Surrogate-model predictions

crystal; theory; remark; work of separation [J/m²]
Fm-3m La(111) on Immm Nb3B4(001); ML-estimated r²SCAN+rVV10; -; 3.12
P-3m1 Sb2Te(0001) on R-3 BiI3(0001); ML-estimated r²SCAN+rVV10; this method failed a lab check: work of separation; 0.28
I4/mcm Mo5Si3(101) on R-3m LiPb(01-12); ML-estimated r²SCAN+rVV10; -; 1.86
Tm (0001) deposited on Cu₃Al (100); ML-estimated r²SCAN+rVV10; -; 3.25
TiN (001) in contact with Al-terminated AlB₂ (0001); ML-estimated r²SCAN+rVV10; this method has passed no lab check, and failed one on pairs that react; 1.6
TiAl (001) deposited on rhombohedral Al₂O₃ (01-12); ML-estimated r²SCAN+rVV10; this method failed a lab check: work of separation; 2.17
P4/mbm Nb3B2(111) on C2/m HgCdO2(11-1); ML-estimated r²SCAN+rVV10; this method failed a lab check: work of separation; 3.86
Mo (110) in contact with Zr-terminated ZrB₂ (0001); ML-estimated r²SCAN+rVV10; this method has passed no lab check, and failed one on pairs that react; 4.65
Pnma AlO2H(100) on P21/c Pb2O3(10-1); ML-estimated r²SCAN+rVV10; -; 0.76
Ga (100) deposited on GeSe (100); ML-estimated r²SCAN+rVV10; this method failed a lab check: work of separation; 0.62
BaAu₂P₄ (001) deposited on wurtzite CuI (10-10); ML-estimated r²SCAN+rVV10; -; 0.56
Ag (110) deposited on HoMg (100); ML-estimated r²SCAN+rVV10; -; 2.4